Estimates, from a fitted model

# ML-estimated bulk modulus K [GPa]; ML-estimated characteristic Debye temperature [K]; ML-estimated linear expansion coefficient [10⁻⁶/K]
K2Zn0.95Cd0.05O2 47 304 21.1
Mn3CuC 130 448 12.4
K4As6CuH8O22 31 318 19.0
YFe4Bi12 65 168 17.1
trigonal cobaltic chloride (No. 150) 22 225 24.7
Na2PdO3 (C2/m) 100 441 17.0
PrMn0.8Hf0.2O3 150 421 9.4
Cs4Rb3La3Ni6Se14 24 166 23.2